According to ML-r2SCAN, orthorhombic Y4Pt2O7 (#36) has a Fröhlich coupling constant α for holes of 3.3.
At the ML-r2SCAN level, Na2PtP2O7 (C2/c) shows a Fröhlich coupling constant α for holes of 6.8.
According to ML-r2SCAN, rhombohedral YScN2 (#166) has a Fröhlich coupling constant α for holes of 0.76.
At the ML-r2SCAN level, Ba2Te2O7 (Fdd2) shows a Fröhlich coupling constant α for holes of 6.8.
According to ML-r2SCAN, monoclinic ordered Sr0.5Ca1.5NbN3 (#8) has a Fröhlich coupling constant α for holes of 2.34.
At the ML-r2SCAN+rVV10 and r2SCAN level, monoclinic RbNaHfS3 (#15) shows a Fröhlich coupling constant α for holes of 3.5.
At the ML-r2SCAN level, monoclinic C23H28N2O5 (#5) shows a Fröhlich coupling constant α for holes of 6.1.
According to ML-r2SCAN, rhombohedral CsBa(NO2)3 (#146) has a Fröhlich coupling constant α for holes of 13.4.
According to ML-r2SCAN, orthorhombic InYO3 (#62) has a Fröhlich coupling constant α for holes of 4.1.
According to ML-r2SCAN, Tl4Mo2O7 (C2/m) has a Fröhlich coupling constant α for holes of 4.1.
According to ML-r2SCAN+rVV10 and r2SCAN, Ba2LaBS5 (Cmc21) has a Fröhlich coupling constant α for holes of 3.2.
According to ML-r2SCAN, tetragonal Li8N2Se (#109) has a Fröhlich coupling constant α for holes of 4.3.
According to ML-r2SCAN, MgBeO2 (I-42d) has a Fröhlich coupling constant α for holes of 3.7.
According to ML-r2SCAN+rVV10 and r2SCAN, YSe2 (C2/c) has a Fröhlich coupling constant α for holes of 1.04.
At the ML-r2SCAN level, tetragonal Ti3Co4Bi2Sb2 (#121) shows a Fröhlich coupling constant α for holes of 0.273.
According to ML-r2SCAN, SrMg2CrN4 (Pmn21) has a Fröhlich coupling constant α for holes of 2.24.